Estimates, from a fitted model

# ML-estimated static dielectric constant; ML-estimated band gap [electron volts]; ML-estimated melting point [kelvin]; ML-estimated bulk modulus B [gigapascals]
Cd₀.₃₄Mg₀.₆₆CO₃, 7.9 5.77 1275 105
ZrSr₅K₄Se₆O₂₇, 9 4.68 1323 44.4
EuO6SbSr2, 18 3.19 2229 134
Sb₁.₉₂Nb₀.₀₈O₃, 19 2.90 987 33.3
CuAl₆Mg₉Se₂O₂₃, 7.6 3.66 1745 129
Pr₀.₀₀₅Sr₁.₉₉₅Nb₂O₇, 48 3.95 1781 110
Ca₀.₁₄Mn₀.₈₆O, 19 3.57 1795 136
Cr₇Tm₃Rb₄O₂₃, 10 1.75 1219 41.8
O₈SrTa₂Zr, 40 4.28 2144 134
Sr₅Ta₃.₆Nb₀.₄O₁₅, 34 4.28 2005 129
NiBa₂Ge₂O₇, 9 4.14 1882 89
BiCuOS0.56Se0.44 (P4/nmm), 100 0.94 1234 87
Sr₁.₆Ba₀.₄YNbCe₀.₀₁₆O₆.₀₃₂, 33 3.90 2550 138
Mn₄Y₈Sr₅O₂₁, 18 2.93 2118 128
GdHMoO₅ (P2₁/c), 13 3.75 1271 78
MnHfO3, 18 3.96 2146 170
Ce₂As₄Cl₂O₁₁, 9 3.22 1196 56
ZnGeTeO₆ (P312), 11 3.93 1359 144
Mg₂Rb₃Cl₇, 6.6 7.44 840 26.6
Sr5Nb2Sb2O15, 25 3.86 2034 132
Pb₀.₇₅Fe₀.₂₅Mg₀.₂Nb₀.₄Ti₀.₄O₃ (P4mm), 90 2.31 1463 100
Ca₄Gd₀.₆Tb₀.₄B₃O₁₀, 11 6.04 1824 107
CrTeSO₆, 9 2.68 1203 54
WCrBiKO₈, 23 2.41 1111 62
PbTl₄BaSe₄, 53 0.80 1037 30.2
TlAsO₄, 11 2.87 1050 74
CuSr₂Ge₂O₇, 9 2.98 1708 87
ScCa₃O₆H₆Cl₃, 9 6.01 1010 48.9
TbCa4Bi3O10, 20 3.32 1530 68
Pr₃TeCl₃O₅, 14 3.91 1585 73
Rb₃PrV₂O₈ (P2₁/m), 11 3.66 1479 44.3
CsBr₀.₂Cl₀.₈O₃, 5.8 6.77 574 16.8